Machine-learning estimates, not calculations

Mg on Hf's site next to interstitial vanadium (V, which isn't a vacancy) in monoclinic HfO2 (space group P21/c) was studied in ML-predicted DFT-HSE06, where its association energy (Fermi level at the host's own trapped hole's level, positive means attraction) equals 0.33 eV.
Within surrogate r2SCAN, As(O) diffusing via V(O) [-1] in Al2O3 (space group C2/m) (θ-phase) is found to have a kinetic barrier to long-range diffusion of 4.14 eV.